# Learned estimates of DFT results (not calculations)

Q: What does ML-r²SCAN+rVV10 give for Zn$_{4}$RaBaP$_{4}$ (001) (space group P222$_{1}$) (from the bulk band edges)?
A: The ionization potential is 2.07 eV.

Q: What does ML-r²SCAN give for Al$_{4}$In$_{3}$AuBa$_{2}$ (space group P$\bar{4}$m2)?
A: The formation energy is -0.42 eV per atom.

Q: What does ML-r²SCAN+rVV10 give for GdNa$_{3}$I$_{3}$Br$_{3}$ (10$\bar{1}$1) (space group R3)?
A: The ionization potential is 6.56 eV.

Task: estimate the ML-r²SCAN result for non-crystalline IGO (Ga:In = 61:39) (remark: a learned potential made the glass).
Answer: static dielectric constant 13.4

Task: estimate the ML-r²SCAN result for Mg$_{2}$Ag$_{2}$SeO$_{6}$ (space group C2/m).
Answer: formation energy -1.44 eV per atom

Q: What does ML-r²SCAN+rVV10 give for amorphous S35Si34Te24Se7 (remark: a learned potential made the glass)?
A: The formation energy is -0.34 eV/atom.

Q: What does ML-r²SCAN give for infinite-layer NiSrO$_{2}$ (201)?
A: The surface energy is 0.87 J/m².

Task: estimate the ML-r²SCAN+rVV10 result for monolayer WS2 on Rh(111).
Answer: unrelaxed work of separation 1.45 J/m²

Task: estimate the ML-r²SCAN result for non-crystalline TiON (38.9 at.% Ti, 27.5 at.% O and 33.6 at.% N) (remark: a learned potential made the glass).
Answer: static dielectric constant 36.7

Q: What does ML-r²SCAN+rVV10 give for non-crystalline HfZrYON (28 at.% Hf, 7.9 at.% Zr, 3.6 at.% Y, 27.2 at.% O and 33.3 at.% N) (remark: a learned potential made the glass)?
A: The formation energy is -2.61 eV/atom.

Q: What does ML-r²SCAN give for Ag$_{3}$V$_{6}$C$_{4}$ (0001) (space group P$\bar{3}$1m)?
A: The surface energy is 0.85 J/m².

Task: estimate the ML-r²SCAN result for In$_{2}$Hf$_{3}$B$_{4}$ (space group P$\bar{3}$m1).
Answer: bulk modulus 139 GPa